HfRh3 on AlN(000-1) was studied in ML-r2SCAN with HSE06 band edges (remark: this method failed a lab check), where its n-SBH equals 2.54 eV.